Machine-learning estimates for possibly hypothetical materials (not calculations)

Task: estimate the ML-r2SCAN+U result for VLi₂O₃ (space group Cmc2₁).
Answer: bulk modulus 78 GPa

Task: estimate the ML-r2SCAN with HSE06 band edges result for antisite Ga on the S sublattice in copper gallium sulfide (space group I-42d) (defect formation energy minimized over growth conditions) (remark: further charges may be stable).
Answer: formation energy with Fermi level in mid gap 2.36 eV

Task: estimate the ML-r²SCAN result for Zn₆Ni₆Sc (space group Immm).
Answer: formation energy -0.27 eV per atom

Task: estimate the ML-r²SCAN result for Pt3Sn2Ge3P6 (space group I-43m) (at 300 K).
Answer: isotopically pure lattice thermal conductivity 6.5 W/(m K)

Q: What does ML-r2SCAN+rVV10 give for Cd₄Cs₅As₂Te₂Cl₃ (space group Pmmm)?
A: The formation energy is -1.23 eV per atom.

Q: What does ML-r²SCAN give for Sn₃Cu₃Hf₃H₂ (space group P-62m)?
A: The bulk modulus is 126 GPa.

Task: estimate the ML-r²SCAN result for the (100) surface plane of Sn₃PtO₅ (space group Pc).
Answer: work function 4.58 eV

Q: What does ML-r2SCAN with HSE06 band edges give for the interface between HfZn₂ and H-terminated diamond (111) (remark: this method failed a lab check)?
A: The electron barrier is 4.82 eV.

Q: What does ML-r2SCAN with HSE06 band edges give for LaH2 on O-terminated diamond(110) (remark: this method failed a lab check)?
A: The electron barrier is 3.40 eV.

Task: estimate the ML-r²SCAN result for Na2PdPtRh2O8 (space group Pmm2).
Answer: hole mass 3.4 m_e

Q: What does ML-r²SCAN give for Mg₁₂Cr₂LaSi (space group P2₁/m)?
A: The shear modulus is 27.3 GPa.

Task: estimate the ML-HSE result for Lu2BeO4 (space group Fddd).
Answer: electronic permittivity 3.54

Q: What does ML-r²SCAN give for a neutral N vacancy in YTa3N6 (space group P21/m) (N-rich)?
A: The formation energy is 0.37 eV.

Task: estimate the ML-r2SCAN+rVV10 with HSE06 band edges result for Ia-3 Pr2O3(110) on Immm CsO(010) (remark: 4f levels left out).
Answer: valence offset (film less substrate) -1.69 eV

Task: estimate the ML-r2SCANh result for ThBaN₂ (space group R-3m) (remark: without LO-TO splitting).
Answer: highest zone-center phonon 486 cm⁻¹

Q: What does ML-r²SCAN give for SrTeF6 (space group P212121)?
A: The shear modulus is 16.8 GPa.

Q: What does ML-HSE give for BiKSe₂ (space group Fd-3m)?
A: The electronic permittivity is 8.3.

Task: estimate the ML-HSE result for the (11-1) surface plane of Sr₃Na₂O₄ (space group C2/c) (from the bulk band edges).
Answer: ionization energy 4.10 eV

Task: estimate the ML-r²SCAN result for Pb₄Ni₅Co₂Zn₆Al₆ (space group P-62m).
Answer: shear modulus 34.3 GPa

Q: What does ML-r²SCAN give for Bi₃GaNb₄Mg₄ (space group R3)?
A: The predicted band gap is 0.00 eV.

Task: estimate the ML-HSE06+SOC result for the CdTe–Mg₀.₃₁₂₅Cd₀.₆₈₇₅Te heterointerface grown on CdSe₀.₃₁₂₅Te₀.₆₈₇₅(001) (remark: this method failed a lab check).
Answer: hole barrier from the first layer into the second 0.22 eV

Q: What does ML-r2SCAN+rVV10 give for amorphous Hf₁₉.₄Ta₁₆.₅O₃₂N₃₂ (remark: a learned potential made the glass)?
A: The density is 9.77 g/cm³.

Task: estimate the ML-HSE06+SOC result for the ZnSe–In₀.₂₅Al₀.₃₇₅Ga₀.₃₇₅As heterointerface grown on In₀.₇₅Al₀.₂₅As(001) (remark: this method failed a lab check).
Answer: electron barrier from the first layer into the second -0.10 eV

Task: estimate the ML-r²SCAN result for VCrIn2 (space group R-3m).
Answer: formation energy 0.01 eV per atom